Learned estimates of DFT results for possibly hypothetical materials (not simulated directly).

compound; space group; case; theory; result
orthorhombic Co2 Zn1 Zr2; #71; (112) face; ML-RPBE; adsorption energy of NH2 by RPBE -0.88 eV
orthorhombic Si1 Zr1; #62; (210) face; an ML model of the study of adsorption in HSE06+D4 (starting from r2SCAN's structures); adsorption energy of H by HSE06+D4 -0.29 eV
orthorhombic Mg3 Mn1 N4; #31; (211) face; an ML model of the study of adsorption in HSE06 (starting from r2SCAN's structures); adsorption energy of H by HSE06 -1.50 eV
hexagonal S1 Se3 Ti3; #176; (10-10) face; an ML model of the study of adsorption in HSE06+D4 (starting from r2SCAN's structures); adsorption energy of H by HSE06+D4 -1.32 eV
tetragonal Cu1 Pt2 Ti1; #123; (001) face; ML-RPBE; adsorption energy of N by RPBE 0.03 eV
rhombohedral Ag6 Ga8 Sn1; #148; (11-20) face; ML-r2SCAN; adsorption energy of H by r2SCAN 0.17 eV
hexagonal C1 Nb1 Sc1 Sn1; #186; (20-23) face; ML-r2SCAN; adsorption energy of OH by r2SCAN -2.10 eV
cubic Al1 Si1; #216; (110) face; ML-RPBE; adsorption energy of N by RPBE -0.57 eV
tetragonal S2 Tm1 Y1; #141; (001) face; ML-RPBE; adsorption energy of COOH by RPBE -1.19 eV
Cu2AgZn8; C2/m; (11-2) surface; an ML model of the study of adsorption in HSE06+D4 (starting from r2SCAN's structures); adsorption energy of H by HSE06+D4 0.03 eV
orthorhombic O8 U3 Y1; #38; (031) face; an ML model of the study of adsorption in HSE06 (starting from r2SCAN's structures); adsorption energy of OH by HSE06 -0.80 eV
cubic Ga1 Sb1 Ta6; #200; (210) face; an ML model of the study of adsorption in HSE06+D4 (starting from r2SCAN's structures); adsorption energy of O by HSE06+D4 -2.81 eV
Ta2CoNi6; C2/m; (010) surface; ML-RPBE; adsorption energy of H by RPBE -0.69 eV
orthorhombic As1 Cd1 Sb1; #33; (001) face; ML-RPBE; adsorption energy of H by RPBE 0.67 eV
triclinic As8 Mn9 Pt2; #2; (001) face; ML-RPBE; adsorption energy of Cl by RPBE -0.69 eV
triclinic Ga2 S1 Te2; #2; (-121) face; ML-RPBE; adsorption energy of H by RPBE 0.62 eV
tetragonal Li1 Nd3 Te4; #139; (100) face; ML-RPBE; adsorption energy of CO by RPBE -0.42 eV
rhombohedral Al1 Mn6 Sb1; #148; (3-2-12) face; ML-RPBE; adsorption energy of O by RPBE -1.19 eV
NdCuGe3; I-4m2; (001) surface; ML-r2SCAN; adsorption energy of OOH by r2SCAN 2.90 eV
cubic Mo1 Re1 Ta1 W1; #216; (110) face; an ML model of the study of adsorption in HSE06+D4 (starting from r2SCAN's structures); adsorption energy of H by HSE06+D4 -1.15 eV
cubic Ga1 Mg3 Ni2; #227; (110) face; ML-RPBE; adsorption energy of CO by RPBE -1.51 eV
Ac3YB6O15; P-1; (111) surface; an ML model of the study of adsorption in HSE06 (starting from r2SCAN+rVV10's structures); adsorption energy of O by HSE06 2.77 eV
InGaO2; P63/mmc; (10-12) surface; ML-r2SCAN; adsorption energy of H by r2SCAN -0.32 eV
cubic C14 Mo7 N1 Si2 Y10; #216; (100) face; an ML model of the study of adsorption in HSE06 (starting from r2SCAN's structures); adsorption energy of CO by HSE06 -2.09 eV